Surrogate-model predictions

Formula & Space group & Case & Functional & Result \\
\hline
monoclinic HfO2 & - & H–Ti defect pair (H_i–Ti_Hf) & surrogate HSE06 hybrid DFT & pairing energy for Ti_Hf^-1 + H_i^-1 → (Ti_Hf-H_i)^-2 (energy cost of separating the pair) -0.1 eV \\
3C-SiC & F-43m, cubic & defect pair of vanadium at an interstitial site and the Si vacancy & ML-estimated HSE06 hybrid DFT & pairing energy for V_Si^-1 + vanadium_i^0 → (V_Si-vanadium_i)^-1 (energy cost of separating the pair) 4.22 eV \\